Rough figures, taken from calculations and perturbed at random

- rock-salt MgO, vacancy-mediated N_O (V_O partner), q = +1: approximate r2SCAN migration barrier (in all three dimensions) 2.34 eV
- monoclinic Ga2O3, nearest-neighbour configuration of a single Sn atom replacing Ga and C at a site normally held by O: approximate HSE06 binding energy (positive if they attract) (C_O(-2) + Sn_Ga(+1) → C_O–Sn_Ga(-1)) 1.5 eV